compound; space group; system; functional; result
LiY3N4; I4/mmm; (112) surface; an ML model of the study of adsorption in HSE06+D4 (starting from r2SCAN's structures); H adsorption energy (HSE06+D4) -1.8 eV
Ca3 Mg2 Sb4; C2/m, #12; (10-1) facet; an ML model of the study of adsorption in HSE06+D4 (starting from r2SCAN+rVV10's structures); HCOO adsorption energy (HSE06+D4) -2.3 eV